Machine-learning estimates

When orthorhombic CdSeHI (No. 31) is calculated with ML-r2SCAN+rVV10 shifted to the HSE06 gap, the direct absorption onset at α = 1 μm⁻¹ is 2.71 eV. When monoclinic TaRb$_{5}$O$_{5}$ (No. 15) is calculated with ML-HSE, the predicted lowest direct energy gap with spin–orbit effects is 3.55 eV.